Machine-learning estimates for real and hypothetical materials (not first-principles results)

| Crystal | Method | Valence band discontinuity ΔEv (positive if higher in the film) [eV] |
|---|---|---|
| MgMoO4(110) on Cu2CdSnS4(001) | ML-r2SCAN+rVV10 with HSE06 band edges | -3.0 |